Predictions of a model fitted to DFT for materials that may not exist (not calculations)

[ML-r2SCAN] Nb3Ga on β-Ga2O3(001): interfacial energy = 0.45 J m⁻²
[ML-r2SCAN] Ti3Rh5 on GaSb(001): interfacial energy = 0.67 J m⁻²
[ML-r2SCAN] Cd2SeTe(110) covered by LaIr2: interfacial energy = -0.04 J m⁻²
[ML-r2SCAN] Ga2AsP(110) covered by HfW2: interfacial energy = 0.50 J m⁻²
[ML-r2SCAN] Si(110) covered by LuB2, with Ca segregated at the interface: interfacial energy = 0.80 J m⁻²
[ML-r2SCAN] AlSb(001) covered by PtSn: interfacial energy = 0.20 J m⁻²
[ML-r2SCAN] 6H-SiC(000-1) covered by GdB6: interfacial energy = 2.21 J m⁻²
[ML-r2SCAN] AlN(000-1) covered by Zr2Si: interfacial energy = 1.97 J m⁻²